Values estimated by a neural network for materials that may not exist.

Calculations on TiZrSe6 (Pm) with ML-r2SCAN and r2SCAN+rVV10 yield an ε(0) of 17.
With ML-r2SCAN+U, with HSE06's ε∞, we obtain for Mg2Te2O7 (Cm) an ε(0) of 11.
With ML-r²SCAN, we obtain for DyLa3S6 (P21/m) an ε(0) of 17.
With ML-r²SCAN, we obtain for In4Sb2O11 (Cc) an ε(0) of 16.
With ML-r2SCAN and r2SCAN+rVV10, we obtain for AlGa7As7P (P-1) an ε(0) of 13.
Calculations on BaSi3Ag6Sn2S12 (C2) with ML-r²SCAN yield an ε(0) of 18.
Calculations on Ni(NaH2)F (Pna21) with ML-r²SCAN yield an ε(0) of 8.
Calculations on K2H2P2O6·H2O (P21/c) with ML-r²SCAN yield an ε(0) of 5.6.
With ML-r²SCAN, we obtain for dysprosium oxysulfide (Dy2O2S) (P-3m1) an ε(0) of 13.
Calculations on Rb2PdSi2 (Cmcm) with ML-r2SCAN+rVV10 yield an ε(0) of 12.
Calculations on TiZn12Si5O24 (P1) with ML-r2SCAN+U, with HSE06's ε∞ yield an ε(0) of 7.
Calculations on Bi2YbO4Cl (P4/mmm) with ML-r2SCAN and PBEsol+U yield an ε(0) of 24.
Calculations on Al2Sr4Si2O11 (P-1) with ML-r²SCAN yield an ε(0) of 12.
Calculations on CaNiO2 (R-3m) with ML-r2SCANh yield an ε(0) of 13.
Calculations on SrAg2TeRhF5 (I-4m2) with ML-r2SCAN and r2SCAN+rVV10 yield an ε(0) of 13.
With ML-r²SCAN, we obtain for Zr2Na5F13 (C2/m) an ε(0) of 7.
Calculations on CrScMgO4 (Imma) with ML-r2SCAN and PBEsol+U yield an ε(0) of 11.
Calculations on NaBaTe2P15S4 (P21) with ML-r2SCAN and r2SCAN+rVV10 yield an ε(0) of 10.
Calculations on HfNi2O4 (P41) with ML-r2SCAN+U and HSE06 yield an ε(0) of 12.
With ML-r2SCAN and HSE06, we obtain for AgBrF5 (Amm2) an ε(0) of 7.
Calculations on AlAgGeSe4 (I-4) with ML-r2SCAN and r2SCAN+rVV10 yield an ε(0) of 9.
Calculations on CaSiAs2 (I-42d) with ML-r²SCAN yield an ε(0) of 19.
With ML-r²SCAN, we obtain for BaSbF7 (P-1) an ε(0) of 8.
With ML-r2SCAN+U and HSE06, we obtain for YCrF6 (R-3) an ε(0) of 5.7.